Calculated results with some random noise added

approximate HSE06 run on indium gallium zinc oxide (InGaZnO4) in P2/m, No. 10, Sn_In-Vac_In associate, alloy in an ordered configuration (remark: the host may rearrange around Sn_In–v_In(+1)) finished: transition level ε(−1/+1) measured from the VBM = 1.21 eV
approximate HSE06 run on beta-gallium sesquioxide, Ca_Ga-N_O associate finished: transition level ε(−2/−1) measured from the VBM = 2.99 eV
approximate HSE06 run on bixbyite diindium trioxide in Ia-3, No. 206, C_O-Ti_In associate finished: transition level ε(+1/+2) measured from the VBM = 2.15 eV
approximate HSE06 run on corundum (aluminum(III) oxide), Si_Al-Ti_Al associate finished: transition level ε(+1/+2) measured from the VBM = 3.44 eV